Surrogate-model predictions

Task: estimate the ML-predicted DFT-HSE06 result for the F<sub>i</sub>–H<sub>i</sub> complex in zinc-blende ZnSe.
Answer: binding energy (positive if they attract) (between neutral defects) 2.92 eV

Task: estimate the ML-DFT-HSE06 result for the Be<sub>C</sub>–Be<sub>C</sub> complex in diamond (C) (remark: shallow levels aren't counted).
Answer: transition level above valence band (-1/-2) 3.22 eV

Task: estimate the estimated DFT-HSE06 result for a complex of substitutional Sn on the B site and an interstitial vanadium atom in h-BN [No. 194].
Answer: binding energy (positive if they attract) (Sn_B(-1) + vanadium_i(+1) → Sn_B–vanadium_i(0)) 2.59 eV

Q: What does ML-estimated DFT-HSE06 give for the Na<sub>Zn</sub>–Ta<sub>Zn</sub> complex in zinc-blende ZnS [No. 216]?
A: The binding energy (positive if they attract) (Fermi level at the valence band's top) is 0.51 eV.

Task: estimate the surrogate DFT-HSE06 result for the V<sub>Si</sub>–C<sub>i</sub> complex in diamond cubic Si.
Answer: binding energy (positive if they attract) (between neutral defects) 3.23 eV

Task: estimate the ML-estimated DFT-r2SCAN result for migration of the C<sub>O</sub>–V<sub>O</sub> pair in bixbyite In<sub>2</sub>O<sub>3</sub> (q=-2).
Answer: migration barrier 2.53 eV

Q: What does ML-estimated DFT-HSE06 give for Nb on Al's site next to interstitial Cl in alpha-Al2O3 [R-3c] (remark: shallow levels aren't counted)?
A: The transition level below conduction band (-2/-3) is 0.11 eV.

Task: estimate the ML-estimated DFT-HSE06 result for Mo on Al's site next to Si on Al's site in wurtzite AlN [P63mc] (remark: shallow levels aren't counted).
Answer: transition level above valence band (+3/+2) 1.38 eV

Q: What does surrogate DFT-HSE06 give for the N<sub>As</sub>–C<sub>i</sub> complex in zinc-blende GaAs?
A: The binding energy (positive if they attract) (N_As(0) + C_i(+2) → N_As–C_i(+2)) is 1.29 eV.

Task: estimate the estimated DFT-HSE06 result for Fe on Hf's site next to Ti on Hf's site in monoclinic HfO2 [P21/c] (remark: shallow levels aren't counted).
Answer: transition level above valence band (+2/+1) 0.22 eV

Task: estimate the ML-estimated DFT-HSE06 result for the Ge<sub>Ti</sub>–Fe<sub>i</sub> complex in tetragonal SrTiO<sub>3</sub> [No. 140].
Answer: binding energy (positive if they attract) (Ge_Ti(0) + Fe_i(+1) → Ge_Ti–Fe_i(+1)) 0.01 eV

Task: estimate the estimated DFT-HSE06 result for the S<sub>O</sub>–O<sub>i</sub> complex in monoclinic Ga<sub>2</sub>O<sub>3</sub> (remark: shallow levels aren't counted).
Answer: transition level above valence band (0/-2) 3.34 eV

Q: What does estimated DFT-HSE06 give for the Cd<sub>B</sub>–Ga<sub>B</sub> complex in zinc-blende BAs?
A: The binding energy (positive if they attract) (Cd_B(+1) + Ga_B(0) → Cd_B–Ga_B(+1)) is 0.02 eV.

Task: estimate the ML-DFT-HSE06 result for Mo on Ge's site next to Sb on Ge's site in rutile GeO2 [P42/mnm].
Answer: binding energy (positive if they attract) (Fermi level at the conduction band's bottom) 0.16 eV

Task: estimate the ML-estimated DFT-HSE06 result for the Ag<sub>Al</sub>–Cd<sub>La</sub> complex in rhombohedral LaAlO<sub>3</sub> [No. 167].
Answer: binding energy (positive if they attract) (Ag_Al(-2) + Cd_La(-1) → Ag_Al–Cd_La(-3)) 0.01 eV

Q: What does ML-DFT-HSE06 give for the F<sub>O</sub>–Te<sub>O</sub> complex in monoclinic ZrO<sub>2</sub>?
A: The binding energy (positive if they attract) (Fermi level at the conduction band's bottom) is 0.74 eV.